Approximate values from a learned model for known or invented materials (not calculations).

Pt6Sn3Ga4Se2S6 [C2/m]
functional: ML-r2SCAN+rVV10
interband contribution to ε2 at 1.5 eV: 12.4

PtPd2CaO6 [Cmmm]
functional: ML-DFT (r2SCAN)
interband contribution to ε2 at 1.5 eV: 11.9

VSi9Pd3Pt [Cmcm]
functional: ML-DFT (r2SCAN)
interband contribution to ε2 at 1.5 eV: 23.8

MoFeInNb4 [P-43m]
functional: ML-DFT (r2SCAN)
interband contribution to ε2 at 1.5 eV: 39.7

AuHf6As2 [P-62m]
functional: ML-DFT (r2SCAN)
interband contribution to ε2 at 1.5 eV: 28.3

Ir3Ni2Co3Nb [Cm]
functional: ML-DFT (r2SCAN)
interband contribution to ε2 at 1.5 eV: 43.5

Sn2PdMgLa [I-4m2]
functional: ML-DFT (r2SCAN)
interband contribution to ε2 at 1.5 eV: 21.6

Zn2TiCaBP [P4mm]
functional: ML-DFT (r2SCAN)
interband contribution to ε2 at 1.5 eV: 16.2

MnCo2AuN [P4/mmm]
functional: ML-DFT (r2SCAN)
interband contribution to ε2 at 1.5 eV: 19.7

PrMgGa [P-62m]
functional: ML-DFT (r2SCAN)
interband contribution to ε2 at 1.5 eV: 35.2

La6P2Se3N [C2/m]
functional: ML-r2SCAN+rVV10
interband contribution to ε2 at 1.5 eV: 1.74

ZnAl2Y4BaSi4 [Imm2]
functional: ML-DFT (r2SCAN)
interband contribution to ε2 at 1.5 eV: 15.7